Crystal  Symmetry  Case  Theory  Ionization potential [eV]
La4Lu6O15  C2/c  (001) surface  ML-DFT-r2SCAN  5.0
rhombohedral CsMn2SiO3(AsO4)  R-3  (0001) surface  ML-r2SCAN+U+rVV10  3.4
monoclinic Ca5Al2Si3O14  C2/c  (1 1 0) surface  ML-r2SCAN+U  5.8
CsLaCdO3  Cmcm  (011) surface  ML-r2SCAN+rVV10  4.0
CaCdSe2  Pna21  (110) surface  ML-DFT-r2SCAN  5.7
hexagonal Mg2BeO3  P-62m  (0001) surface  ML-DFT-r2SCAN  5.6
RbB5C  P31  (0001) surface  ML-DFT-r2SCAN  1.7
monoclinic Ga7BSe20  Cm  (0 1 0) surface  ML-DFT-r2SCAN  5.5
tetragonal Mg2GeTe4  I-4  (1 0 0) surface  ML-DFT-r2SCAN  5.4
trigonal Cs14Re12S29I12  P3  (0001) surface  ML-r2SCAN+rVV10  4.7
BaV2O5  Cmcm  (010) surface  ML-r2SCAN+U+rVV10  4.2
orthorhombic Li4MgZr3O9  Pbcm  (0 1 0) surface  ML-DFT-r2SCAN  5.9